Predictions of a model fitted to DFT for materials that may not exist (not calculations):

ML-DFT (r2SCAN) gives an amorphous SiO2/HfO2 stack with an oxide layer whose cations are 75% molybdenum and 25% gadolinium (remark: a learned potential made the glass; this method failed a lab check; the HfO2 is largely crystalline) a ΔVt of -0.271 V.

ML-DFT (r2SCAN) gives amorphous SiO2/HfO2 with an oxide layer of 50% Lu and 50% Dy (remark: a learned potential made the glass; this method failed a lab check; the HfO2 is largely crystalline) a ΔVt of -0.308 V.

ML-DFT (r2SCAN) predicts that AcO_x-inserted amorphous SiO2/HfO2 at a cation dose of 3.6×10¹⁴ cm⁻² (remark: a learned potential made the glass; this method failed a lab check; the HfO2 is largely crystalline) has a ΔVt of -0.599 V.

ML-DFT (r2SCAN) predicts that an amorphous SiO2/HfO2 stack with an oxide layer whose cations are 75% barium and 25% strontium (remark: a learned potential made the glass; this method failed a lab check; the HfO2 is largely crystalline) has a ΔVt of -1.325 V.

ML-DFT (r2SCAN) predicts that an amorphous SiO2/HfO2 stack with an oxide layer whose cations are 75% strontium and 25% titanium (remark: a learned potential made the glass; this method failed a lab check; the HfO2 is largely crystalline) has a ΔVt of -0.921 V.

ML-DFT (r2SCAN) gives an amorphous SiO2/HfO2 stack with an oxide layer whose cations are 75% dysprosium and 25% praseodymium (remark: a learned potential made the glass; this method failed a lab check; the HfO2 is largely crystalline) a ΔVt of -0.449 V.

ML-DFT (r2SCAN) predicts that an amorphous SiO2/HfO2 stack with an oxide layer whose cations are 50% polonium and 50% thallium (remark: a learned potential made the glass; this method failed a lab check; the HfO2 is largely crystalline) has a ΔVt of -1.038 V.

ML-DFT (r2SCAN) predicts that an amorphous SiO2/HfO2 stack with an oxide layer whose cations are 50% gadolinium and 50% strontium (remark: a learned potential made the glass; this method failed a lab check; the HfO2 is largely crystalline) has a ΔVt of -0.859 V.

ML-DFT (r2SCAN) gives an amorphous SiO2/HfO2 stack with an oxide layer whose cations are 75% thulium and 25% tin (remark: a learned potential made the glass; this method failed a lab check; the HfO2 is largely crystalline) a ΔVt of -0.212 V.

ML-DFT (r2SCAN) gives amorphous SiO2/HfO2 with an oxide layer of 50% Ba and 50% In (remark: a learned potential made the glass; this method failed a lab check; the HfO2 is largely crystalline) a ΔVt of -0.909 V.

ML-DFT (r2SCAN) gives an amorphous SiO2/HfO2 stack with an oxide layer whose cations are 50% strontium and 50% thallium (remark: a learned potential made the glass; this method failed a lab check; the HfO2 is largely crystalline) a ΔVt of -1.177 V.

ML-DFT (r2SCAN) gives amorphous SiO2/HfO2 with an oxide layer of Ac (remark: a learned potential made the glass; this method failed a lab check; the HfO2 is largely crystalline) a ΔVt of -0.599 V.

ML-DFT (r2SCAN) predicts that an amorphous SiO2/HfO2 stack with an oxide layer whose cations are 75% tungsten and 25% indium (remark: a learned potential made the glass; this method failed a lab check; the HfO2 is largely crystalline) has a ΔVt of -0.209 V.

ML-DFT (r2SCAN) gives an amorphous SiO2/HfO2 stack with an oxide layer whose cations are 75% lanthanum and 25% titanium (remark: a learned potential made the glass; this method failed a lab check; the HfO2 is largely crystalline) a ΔVt of -0.496 V.

ML-DFT (r2SCAN) predicts that an amorphous SiO2/HfO2 stack with an oxide layer whose cations are 75% bismuth and 25% lutetium (remark: a learned potential made the glass; this method failed a lab check; the HfO2 is largely crystalline) has a ΔVt of -0.619 V.

ML-DFT (r2SCAN) gives amorphous SiO2/HfO2 with an oxide layer of 75% Y and 25% Sr (remark: a learned potential made the glass; this method failed a lab check; the HfO2 is largely crystalline) a ΔVt of -0.636 V.

ML-DFT (r2SCAN) predicts that amorphous SiO2/HfO2 with an oxide layer of 50% P and 50% Ta (remark: a learned potential made the glass; this method failed a lab check; the HfO2 is largely crystalline) has a ΔVt of -0.416 V.

ML-DFT (r2SCAN) predicts that an amorphous SiO2/HfO2 stack with an oxide layer whose cations are 75% aluminum and 25% uranium (remark: a learned potential made the glass; this method failed a lab check; the HfO2 is largely crystalline) has a ΔVt of 0.090 V.

ML-DFT (r2SCAN) gives amorphous SiO2/HfO2 with an oxide layer of 50% Nb and 50% Tm (remark: a learned potential made the glass; this method failed a lab check; the HfO2 is largely crystalline) a ΔVt of -0.078 V.

ML-DFT (r2SCAN) predicts that TiO_x-inserted amorphous SiO2/HfO2 at a cation dose of 10.9×10¹⁴ cm⁻² (remark: a learned potential made the glass; this method failed a lab check; the HfO2 is largely crystalline) has a ΔVt of -0.090 V.

ML-DFT (r2SCAN) predicts that an amorphous SiO2/HfO2 stack with an oxide layer whose cations are 75% tellurium and 25% zirconium (remark: a learned potential made the glass; this method failed a lab check; the HfO2 is largely crystalline) has a ΔVt of -0.718 V.

ML-DFT (r2SCAN) gives amorphous SiO2/HfO2 with an oxide layer of 50% Ge and 50% Zr, at 3.6×10¹⁴ cations/cm² (remark: a learned potential made the glass; this method failed a lab check; the HfO2 is largely crystalline) a ΔVt of -0.083 V.

ML-DFT (r2SCAN) gives an amorphous SiO2/HfO2 stack with an oxide layer whose cations are 75% niobium and 25% polonium (remark: a learned potential made the glass; this method failed a lab check; the HfO2 is largely crystalline) a ΔVt of -0.645 V.

ML-DFT (r2SCAN) gives an amorphous SiO2/HfO2 stack with an oxide layer whose cations are 50% terbium and 50% yttrium (remark: a learned potential made the glass; this method failed a lab check; the HfO2 is largely crystalline) a ΔVt of -0.406 V.

ML-DFT (r2SCAN) gives an amorphous SiO2/HfO2 stack with an oxide layer whose cations are 50% vanadium and 50% thulium (remark: a learned potential made the glass; this method failed a lab check; the HfO2 is largely crystalline) a ΔVt of -0.135 V.

ML-DFT (r2SCAN) predicts that amorphous SiO2/HfO2 with an oxide layer of 75% Lu and 25% Ti (remark: a learned potential made the glass; this method failed a lab check; the HfO2 is largely crystalline) has a ΔVt of -0.150 V.

ML-DFT (r2SCAN) predicts that amorphous SiO2/HfO2 with a mixed-oxide dipole layer (50% Mg, 50% Zr, 3.6×10¹⁴ cations/cm²) (remark: a learned potential made the glass; this method failed a lab check; the HfO2 is largely crystalline) has a ΔVt of -0.186 V.

ML-DFT (r2SCAN) predicts that an amorphous SiO2/HfO2 stack with an oxide layer whose cations are 75% titanium and 25% rubidium (remark: a learned potential made the glass; this method failed a lab check; the HfO2 is largely crystalline) has a ΔVt of -0.692 V.

ML-DFT (r2SCAN) gives amorphous SiO2/HfO2 with an oxide layer of 75% Tl and 25% La (remark: a learned potential made the glass; this method failed a lab check; the HfO2 is largely crystalline) a ΔVt of -1.061 V.

ML-DFT (r2SCAN) predicts that an amorphous SiO2/HfO2 stack with an oxide layer whose cations are 75% phosphorus and 25% vanadium (remark: a learned potential made the glass; this method failed a lab check; the HfO2 is largely crystalline) has a ΔVt of -0.457 V.

ML-DFT (r2SCAN) gives an amorphous SiO2/HfO2 stack with an oxide layer whose cations are 50% cesium and 50% magnesium (remark: a learned potential made the glass; this method failed a lab check; the HfO2 is largely crystalline) a ΔVt of -1.381 V.

ML-DFT (r2SCAN) gives an amorphous SiO2/HfO2 stack with an oxide layer whose cations are 75% lithium and 25% boron (remark: a learned potential made the glass; this method failed a lab check; the HfO2 is largely crystalline) a ΔVt of -0.806 V.